Machine-learning estimates, not calculations

ML-HSE06 predicts that a nearest-neighbor pair of a tin atom occupying an aluminum site and chlorine substituting for oxygen in α-Al2O3 has a binding energy associated with Cl_O(+1) + Sn_Al(-1) → Cl_O–Sn_Al(0) of 0.99 eV.
ML-HSE06 gives Ge(i) carrying total charge +4 in tetragonal ZrO2 a migration barrier of 2.5 eV.
ML-estimated HSE06 predicts that P on Ga's site next to a vacancy of N in hexagonal GaN has a Fermi-level-dependent binding energy at the valence band's top of -1.82 eV.
ML-predicted HSE06 gives Cu on Zr's site next to Zn on Hf's site in HfZrO4 (space group Pc) (an ordered alloy) (remark: shallow levels aren't counted) a transition level for -4/-5 relative to the VBM of 3.45 eV.
surrogate HSE06 gives Ta on Hf's site next to interstitial Mn in polar orthorhombic HfO2 (space group Pca21) a binding energy (positive if they attract) (Ta_Hf(+1) + Mn_i(+1) → Ta_Hf–Mn_i(+2)) of 0.18 eV.
surrogate HSE06 predicts that K on Ga's site next to Si on As's site in cubic GaAs (remark: shallow levels aren't counted) has a E_C − ε(-2/-3) of 0.06 eV.
ML-estimated HSE06 predicts that interstitial Cr next to Si at an interstitial site in diamond cubic Si (space group Fd-3m) (remark: shallow levels aren't counted) has a +2/+1 thermodynamic level (from VBM) of 0.07 eV.
estimated HSE06 predicts that Ga on In's site next to interstitial N in bixbyite In2O3 (remark: shallow levels aren't counted) has a thermodynamic charge transition level (0/-1) from the valence band of 2.44 eV.
estimated HSE06 gives a complex of substitutional Sr on the C sublattice and a H_i interstitial in 4H-SiC (space group P63mc) a fixed-charge binding energy for Sr_C(0) + H_i(-1) → Sr_C–H_i(-1) of 2.23 eV.
surrogate HSE06 gives the nearest-neighbour pair of a single B atom replacing Al and one Cl atom in an interstitial position in wurtzite AlN a fixed-charge binding energy (q = -1) of 1.1 eV.
ML-predicted HSE06 gives a complex of beryllium substituting for gallium and a Fe_Ga substitution in zinc-blende GaP (remark: shallow levels aren't counted) a transition level above valence band (-1/-2) of 1.23 eV.
ML-HSE06 gives the Ba_B substitutional defect with a single Li atom replacing B as its nearest neighbour in bulk hexagonal BN a complex binding energy, Ba_B(-1) + Li_B(-1) → Ba_B–Li_B(-2) of 1.44 eV.
estimated HSE06 gives the nearest-neighbour configuration of a single B atom replacing Ga and Fe at an interstitial site in monoclinic Ga2O3 a neutral-state association energy of 0.57 eV.